Estimated by a model fitted to DFT

| Formula | Space group | Case | Functional | Result |
|---|---|---|---|---|
| wurtzite GaN | - | nearest-neighbour configuration of the Cl_i defect and substitutional C on the N site | ML-predicted HSE06 | binding energy associated with C_N(0) + Cl_i(+1) → C_N–Cl_i(+1) 1.12 eV |
| HfZrO4 | Pc | nearest-neighbour configuration of one W atom in place of a host Hf atom and Re substituting for Hf, an ordered alloy | ML-HSE06 | binding energy (positive if they attract) (Re_Hf(-2) + W_Hf(-2) → Re_Hf–W_Hf(-4)) 0.2 eV |
| 4H-SiC | - | Pd on Si's site next to interstitial Li | surrogate HSE06 | binding energy evaluated at the valence band's top 0.23 eV |
| HfO2 | Pca21 | nearest-neighbor pair of interstitial iron and iron on the hafnium site | estimated HSE06 | binding energy (positive if they attract) (Fe_Hf(0) + Fe_i(+3) → Fe_Hf–Fe_i(+3)) 0.9 eV |
| β-Ga2O3 | C2/m | O_i defect and Mo substituting for Ga side by side | ML-predicted HSE06 | reaction energy gain for Mo_Ga(+1) + O_i(0) → Mo_Ga–O_i(+1) 0.98 eV |
| monoclinic ZrO2 | - | Sb on Zr's site next to Ta on Zr's site | estimated HSE06 | neutral complex dissociation energy 1.58 eV |
| θ-Al2O3 | - | C on Al's site next to In on Al's site | ML-predicted HSE06 | energy released by the reaction C_Al(+1) + In_Al(0) → C_Al–In_Al(+1) 0.23 eV |
| α-quartz SiO2 | - | Ca on Si's site next to Ge on Si's site | surrogate HSE06 | binding energy for E_F pinned at mid-gap 0.04 eV |
| sinoite (Si2N2O) | - | As at a site normally held by O directly beside C occupying one N site | estimated HSE06 | binding energy (positive if they attract) (As_O(+2) + C_N(+1) → As_O–C_N(+3)) 1.45 eV |
| zinc-blende CdTe | - | Si substituting for Te paired with Ag at a site normally held by Cd at nearest-neighbour distance | ML-HSE06 | binding energy (positive if they attract) (Ag_Cd(-1) + Si_Te(-2) → Ag_Cd–Si_Te(-3)) -0.76 eV |
| zinc-blende InP | - | substitutional As on the In site in the first coordination shell of an extra Cu atom between lattice sites | ML-predicted HSE06 | charge-conserving binding energy for As_In(+2) + Cu_i(+1) → As_In–Cu_i(+3) -0.58 eV |
| ceria (CeO2) | - | vacancy of O next to interstitial Mn | estimated HSE06 | charge-conserving binding energy for v_O(0) + Mn_i(0) → v_O–Mn_i(0) 0.95 eV |